# Learned estimates of DFT results

Crystal, Symmetry, Functional, Hole DOS effective mass [m0]
InBaLiS3, #44, ML-r2SCAN+rVV10, 1.64
Rb3TlTh2Te6, C2/c, ML-r2SCAN+rVV10, 1.42
Sn4Ca5Cs15Ge6Br45, #4, ML-r2SCAN+rVV10, 2.50
Ca2BaN2, #12, ML-DFT (r2SCAN), 4.2
Cd4SrF10, #139, ML-DFT (r2SCAN), 11.1
barium fluorobromide (BaBrF), #129, ML-r2SCAN+rVV10, 5.5
Cs4TeSe, P4/mmm, ML-r2SCAN+rVV10, 6.2
VCrAl2O6, #146, ML-r2SCAN+U, 12.3
Mg2GdLaSb2O2, #99, ML-DFT (r2SCAN), 1.52
PdLi8O6, #31, ML-DFT (r2SCAN), 6.8
In2Nb12MgO32, #1, ML-DFT (r2SCAN), 9.2
Fe2MnSr8F24, #14, ML-r2SCAN+U, 15.5
B3SbO3, #65, ML-DFT (r2SCAN), 1.55
PtBi6I10Br, #62, ML-r2SCAN+rVV10, 3.42
K2Ga2SiSnO8, #159, ML-DFT (r2SCAN), 12.1
MgC4N2H4Cl2, C2/m, ML-r2SCAN+rVV10, 5.1